Every entry in this file is a machine-learned estimate of what the listed functional would return, not a calculated or measured result. Some random noise has been added.

Applied to the Au_i defect at the junction of Pt2Ge and germanium (111) (remark: an idealized interface), estimated DFT (r2SCAN) gives the interface segregation energy (lowest-energy interface site minus semiconductor bulk site) as -2.01 eV.
Based on estimated hybrid DFT (HSE06), the association energy (> 0 is attractive) for neutral defects for an Ag–Ag defect pair (Ag_{Si}–Ag_{Ge}) in zincblende SiGe (an ordered alloy) is estimated at 1.1 eV.
For reference, the estimated hybrid DFT (HSE06) binding energy (cost of moving the two defects far apart, all species neutral) for the Sn_W substitutional defect as a nearest neighbour of substitutional F on the S site in tungsten disulfide monolayer is 1.9 eV.
With the estimated hybrid DFT (HSE06) functional, the complex binding energy (positive means attraction) for neutral defects for the $\mathrm{S_{O}}$–$\mathrm{F_{i}}$ center in A-La$_2$O$_3$ works out to 0.13 eV.
Next is a substitutional In atom at the interface that SiGe (110) forms with lead (remark: an idealized interface), where estimated DFT (r2SCAN) puts the segregation energy per dopant atom at about -1.09 eV.
If estimated DFT (r2SCAN) is used for the gadolinium monosilicide/germanium (001) heterointerface hosting P at a site normally held by Ge (remark: an idealized interface), the resulting segregation energy (best interface site versus semiconductor bulk, negative values favour pile-up) is -2.6 eV.
Evaluating the best-site segregation energy (interface minus semiconductor interior) for Se at a site normally held by Si located at the silicon (001)/ditantalum boride (relaxed from COD 1511330) boundary (remark: an idealized interface) with estimated DFT (r2SCAN) gives about -1.65 eV.
For the sodium/germanium (110) interface with Bi on the Ge sublattice (remark: an idealized interface), the segregation energy per atom (most stable interface position minus a position inside the semiconductor) expected from estimated DFT (r2SCAN) is about -1.9 eV.
With exchange and correlation described by estimated hybrid DFT (HSE06), the pair binding energy (neutral pair from neutral constituents, isolated defects minus complex) for the complex formed by Li at a substitutional site and Ti at a substitutional site in Si-I is 2.54 eV.
In the estimated hybrid DFT (HSE06) description of the Au_Ge-As_Ge complex in α-Ge, the binding energy (positive if they attract) (between neutral defects) is about 0.6 eV.
Estimated DFT (r2SCAN) predicts the segregation energy (best interface site versus semiconductor bulk, negative values favour pile-up) for the Al-on-Si substitution placed at the niobium digermanide-on-silicon (110) interface (remark: an idealized interface) to be -1.7 eV.
At the estimated hybrid DFT (HSE06) level, the binding energy (positive if they attract) (between neutral defects) for interstitial H next to interstitial W in diamond-cubic Ge (Fd-3m) is 1.68 eV.
For reference, the estimated r2SCAN+rVV10 separation energy per unit area (after relaxation, impurity kept on the side that minimizes the energy) for Al3Sc (111) on anti-CdI2-type tantalum hemicarbide (0001) with 3.7e14 atoms/cm² of F where the two meet (remark: this method has passed no lab check, and failed one on pairs that react) is 2.62 J m⁻².
The estimated hybrid DFT (HSE06) number for the binding energy (neutral defects, energy cost of separating the pair) of the Sb-S pair (Sb(Si)–S(Si)) in zinc-blende Si0.5Ge0.5 (an ordered alloy) is about 0.3 eV.
Estimated interface segregation energy for an interstitial F atom where cobalt aluminide (CsCl type) meets silicon (001) (remark: an idealized interface) (estimated DFT (r2SCAN)): about -2.84 eV.
Note on one Sn atom in place of a host Si atom at the plane of contact between potassium and silicon (111) (remark: an idealized interface): dopant segregation energy (best interface site relative to the semiconductor interior, negative if the interface is preferred) with estimated DFT (r2SCAN) is -0.54 eV.
When an interstitial Cl atom held at a monovacancy with two B substituted in its first shell in Si is treated with estimated hybrid DFT (HSE06), the interstitial detachment energy (cost of moving the added interstitial far from the cluster, all species neutral) is 4.60 eV.
